Surrogate-model predictions

Compound  Theory  Remark  Interfacial work of separation [J/m²]
P-62m TaN(10-11) on top of Pm-3m TiRe(110)  surrogate r²SCAN+rVV10  -  4.3
Fm-3m TbTe(100) on top of Fm-3m Pt(111)  surrogate r²SCAN+rVV10  -  2.9
Fm-3m LaTe(100) on R3c ZnSnO3(11-20)  surrogate r²SCAN+rVV10  this method failed a lab check: work of separation  2.5
Fm-3m KH(100) on top of P-3m1 Nd2O2S(0001)  surrogate r²SCAN+rVV10  -  0.4
Pm-3m MgAu(100) on top of Fd-3m YPt2(111)  surrogate r²SCAN+rVV10  -  3
Fd-3m YNi2(111) on I41/amd Sn(100)  surrogate r²SCAN+rVV10  -  2.8
I4/mmm ZrH2(101) on top of P42/m La2Pd2O5(100)  surrogate r²SCAN+rVV10  this method failed a lab check: work of separation  1.4
Im-3m Ir3Ge7(110) on top of P4/mmm Sr2Nb5O9(001)  surrogate r²SCAN+rVV10  -  1.4
P63/mmc TaS2(0001) on Fm-3m ThP(100)  surrogate r²SCAN+rVV10  -  1.5
P63/mmc Pt2B(0001) on top of I4/m Hf5Te4(100)  surrogate r²SCAN+rVV10  -  1.9
Fm-3m Li2Te(110) on top of C2/c BiO2(11-1)  surrogate r²SCAN+rVV10  -  1.1
P6/mmm YSi2(11-20) on top of P6/mmm NbB2(0001)  surrogate r²SCAN+rVV10  -  3.5
P21/c Pt5Se4(001) on top of F-43m GaAs(110)  surrogate r²SCAN+rVV10  this method failed a lab check: work of separation  0.7
interface between Bi(0001) and NaCl(110)  surrogate r²SCAN+rVV10  this method failed a lab check: a work of adhesion's change between two substrates  0.2
I-42m Cu2HgSiTe4(001) on top of P-4m2 InGaSb2(112) [zincblende (110)]  surrogate r²SCAN+rVV10  -  0.4
C2/m Pt3Si(10-1) on top of Pmmm KAuO2(001)  surrogate r²SCAN+rVV10  this method failed a lab check: work of separation  0.6
Im-3m Na(100) on F-43m TiCoSb(100)  surrogate r²SCAN+rVV10  this method failed a lab check: work of separation  1.2
I41md TaP(001) on top of P63/mmc Os(0001)  surrogate r²SCAN+rVV10  -  6.1
P63/mmc Co(10-11) on top of Pm-3n Nb3Au(110)  surrogate r²SCAN+rVV10  -  4.7
Fd-3m CoAl2O4(111) on top of Fm-3m K2SiF6(111)  surrogate r²SCAN+rVV10  -  0.4
Fd-3m HfW2(110) on top of P213 CoSi(110)  surrogate r²SCAN+rVV10  -  4.9
interface between Ag(111) and TaSi2(10−11)  surrogate r²SCAN+rVV10  this method has passed no lab check, and failed one on pairs that react  2.3
P4/mmm FeNi(001) on Pnma Sr3SiO(100)  surrogate r²SCAN+rVV10  this method failed a lab check: work of separation  1.3
interface between Y(0001) and PdCoO2(01−12)  surrogate r²SCAN+rVV10  this method has passed no lab check, and failed one on pairs that react  3.9
Pnma Ni2Ge(001) on top of I4/mmm Sr4As2O(001)  surrogate r²SCAN+rVV10  this method failed a lab check: work of separation  1.8
R32 Ni3S2(10-11) on top of I4/mmm In(001)  surrogate r²SCAN+rVV10  -  1.3
Imma BaAg2(112) on P42/mnm GeO2(110)  surrogate r²SCAN+rVV10  this method failed a lab check: work of separation  1.6
Cmcm BaPd(010) on top of P42/mnm GeO2(100)  surrogate r²SCAN+rVV10  this method failed a lab check: work of separation  1.2
Pmmn Ag3Sn(001) on R-3m LaCuO2(01-12)  surrogate r²SCAN+rVV10  this method failed a lab check: work of separation  0.8
Fm-3m NdS(100) on top of I-42d CuAlTe2(001)  surrogate r²SCAN+rVV10  this method failed a lab check: work of separation  0.8
P6/mmm CoSn(20-21) on top of Fm-3m Rh(111)  surrogate r²SCAN+rVV10  -  3.8
interface between Al(001) and CaZrO3(001)  surrogate r²SCAN+rVV10  this method failed a lab check: a work of adhesion's change between two substrates  1.4